Surrogate-model predictions

surrogate hybrid DFT (HSE06) predicts that the O-In pair (O$_\text{i}$–In$_\text{Ga}$) in wurtzite GaN in P6$_3$mc has an E$_{bind}$ for neutral pair from neutral constituents (isolated defects minus complex) of -0.09 eV.
ML-predicted hybrid DFT (HSE06) predicts that a Be-vacancy complex (VGe–BeGe) in diamond-cubic Ge has an E$_{bind}$ for (Be$_\text{Ge}$-Va$_\text{Ge}$)$^{-}$ formed from Be$_\text{Ge}^{2-}$ + Va$_\text{Ge}^{0}$ + h⁺ (isolated defects minus complex) of 0.78 eV.
surrogate hybrid DFT (HSE06) gives Mo diffusing interstitially in wurtzite AlN (charge state +4) a migration barrier of 2.2 eV.
surrogate hybrid DFT (HSE06) predicts that the H-Cu pair (H$_\text{i}$–Cu$_\text{i}$) in β-Ga$_2$O$_3$ in C2/m (remark: shallow levels aren't counted) has a transition level ε(2+/0) measured from the VBM of 3.6 eV.
surrogate hybrid DFT (HSE06) gives the N-Sc pair (N$_\text{i}$–Sc$_\text{Zr}$) in monoclinic O$_2$Zr (remark: shallow levels aren't counted) a transition level ε(2+/+) measured from the VBM of 1.39 eV.
surrogate hybrid DFT (HSE06) predicts that the H-F pair (H$_\text{i}$–F$_\text{C}$) in C in Fd$\bar{3}$m (remark: shallow levels aren't counted) has a transition level ε(+/0) measured from the VBM of 2.31 eV.
surrogate hybrid DFT (HSE06) predicts that the H-C pair (H$_\text{i}$–C$_\text{i}$) in zinc-blende AsGa has an E$_{bind}$ for Fermi level in the middle of the gap (isolated defects minus complex) of 1.47 eV.
ML-hybrid DFT (HSE06) predicts that the I-Cd pair (IO–CdHf) in polar orthorhombic HfO$_2$ in Pca2$_1$ has an E$_{bind}$ for (Cd$_\text{Hf}$-I$_\text{O}$)$^{-}$ formed from Cd$_\text{Hf}^{2-}$ + I$_\text{O}^{+}$ (isolated defects minus complex) of 1.22 eV.